Neither calculated nor measured, every value below is a machine-learned model's estimate of what the named method would find. Some random noise has been added.

For one Zr atom in an interstitial position immediately neighbouring an interstitial Cu atom in SiGe, ordered as zinc blende (the real alloy is random) (remark: all defects neutral), the pairwise binding energy expected from ML-predicted HSE06 is 0.8 eV.
ML-predicted HSE06 | the nearest-neighbour configuration of the Nb_Si substitutional defect and one Zr atom in place of a host Ge atom in SiGe, ordered as zinc blende (the real alloy is random) | pair dissociation energy (energy needed to split the neutral pair into isolated neutral defects) | about 2.56 eV
We consider As at a site normally held by Ge in the first coordination shell of substitutional P in Ge (Fd-3m) (remark: all defects neutral), for which the ML-predicted HSE06 defect-pair binding energy is 0.5 eV.
In this work, the association energy (energy released on pairing, with all species neutral) for Ag at an interstitial site paired with substitutional Sb on the Si site at nearest-neighbour distance in silicon at the ML-predicted HSE06 level is 0.3 eV.
Within ML-predicted HSE06, the pair binding energy (energy of the isolated neutral defects minus that of the neutral pair) for SiGe containing a single Fe atom replacing Ge and one B atom in place of a host Ge atom as nearest neighbours comes to 0.0 eV.
Note on a dopant-vacancy complex of composition Ga2Mg2V in germanium: total complex binding energy (summed formation energies of the neutral constituents minus that of the neutral cluster) with ML-predicted HSE06 is about 4.1 eV.
The ML-predicted HSE06 result for the interstitial trapping energy (energy before capture minus energy after, neutral charge states throughout) of a vacancy with two N on neighbouring lattice sites in germanium with an interstitial Zr atom attached is about 5.0 eV.
At the ML-predicted HSE06 level, the defect binding energy (pair and separate parts all uncharged, positive means bound) for the Ru_i defect and the Nb-on-Ge substitution in adjacent positions in the SiGe, ordered as zinc blende (the real alloy is random) lattice is about 1.4 eV.
For a system consisting of a complex of Cr at a site normally held by Si and the Be_Si substitutional defect at nearest-neighbour separation in Si, the ML-predicted HSE06 defect-pair binding energy (all species neutral, positive for attraction) is 0.86 eV.
Entry for a single Cu interstitial attached to the vacancy-dopant cluster As4V in germanium: ML-predicted HSE06 interstitial trapping energy (energy before capture minus energy after, neutral charge states throughout) = 2.7 eV.
With exchange and correlation described by ML-predicted HSE06, the binding energy (neutral pair relative to its separate neutral parts, positive if bound) for B substituting for Ge and a single Nb atom replacing Ge side by side in SiGe, ordered as zinc blende (the real alloy is random) is 1.3 eV.
In the ML-predicted HSE06 description of a pair of adjacent defects in SiGe comprising Br on the Si sublattice and a single Pd atom replacing Ge, the pair binding energy (energy of the isolated neutral defects minus that of the neutral pair) is 2.0 eV.
Within the ML-predicted HSE06 approximation, the pair binding strength (energy by which the neutral pair lies below its separate neutral constituents) for the nearest-neighbour configuration of Cl on the Si sublattice and a single Co atom replacing Si in silicon takes the value about 1.92 eV.
For Ge (Fd-3m) with a substitutional Na atom sitting right next to interstitial W, we find the ML-predicted HSE06 pair binding energy (neutral charge states, negative if unbound) to be 2.4 eV.
For Ba on the Ge sublattice next to Pt on the Ge sublattice in germanium (remark: all defects neutral), the ML-predicted HSE06 pairwise binding energy is 1.54 eV.
Q: What is the ML-predicted HSE06 association energy (energy released on pairing, with all species neutral) for a complex of Sr substituting for Si and interstitial Hf at nearest-neighbour separation in SiGe, ordered as zinc blende (the real alloy is random)? A: 3.0 eV.
The ML-predicted HSE06 functional places the binding energy (separated minus paired, all defects neutral) for one Pt atom in place of a host Si atom next to C occupying one Si site in SiGe, ordered as zinc blende (the real alloy is random) at about 0.4 eV.
